Estimates from a network trained on simulations (not simulated directly):

With ML-r2SCAN, we obtain for the Ba₃SbAs (113) surface (No. 62) a surface energy of 0.50 J/m².
Calculations on the RbHgScTe₃ (011) surface (No. 63) with ML-r²SCAN+rVV10 yield a surface energy of 0.37 J/m².
With ML-r2SCAN, we obtain for the Ti₃BeV₆Cu₅O₂₈ (0001) surface (No. 146) a surface energy of 0.62 J/m².
Calculations on the Rb₇Ho₆IrS₁₄ (21̄1̄3) surface (No. 148) with ML-r2SCAN yield a surface energy of 0.49 J/m².
Calculations on the (110) surface of La2Zr3Ru2SnTe (P4/nmm) with ML-r2SCAN yield a surface energy of 1.17 J/m².
With ML-r2SCAN, we obtain for the (110) surface of ErGa (Cmcm) a surface energy of 1.48 J/m².
With ML-r2SCAN, we obtain for the HfSiO₄ (102) surface (No. 18) a surface energy of 1.40 J/m².
Calculations on the K₄PbO₄ (010) surface (No. 2) with ML-r²SCAN+rVV10 yield a surface energy of 0.47 J/m².
With ML-r2SCAN, we obtain for the Rh₅Ni₇ (010) surface (No. 65) a surface energy of 2.31 J/m².
With ML-r2SCAN, we obtain for the Ca₂MnO₄ (001) surface (No. 64) a surface energy of 1.22 J/m².
With ML-r2SCAN, we obtain for the Y₂NiPtC (110) surface (No. 123) a surface energy of 1.41 J/m².
Calculations on the (10-12) surface of V2BN (P63/mmc) with ML-r2SCAN yield a surface energy of 2.77 J/m².